Machine-learning estimates for possibly hypothetical materials.

With ML-r2SCAN+rVV10, we obtain for BaAgYTe2Se (Cmcm) a formation enthalpy of -1.60 eV/atom.
Calculations on the Zr₃Si₂/GaN(0001) interface with ML-r²SCAN yield an energy per unit interface area of 0.04 J/m^2.
Calculations on In migration by the interstitial mechanism in Zn5In2S8 (P2) (charge: 1, path: the easiest) with ML-r2SCAN on a learned potential's paths yield an activation energy for migration of 0.88 eV.
Calculations on Zr₁₃In₃AgAu₁₅ (P4/mmm) with ML-r²SCAN yield a bulk modulus of 134 GPa.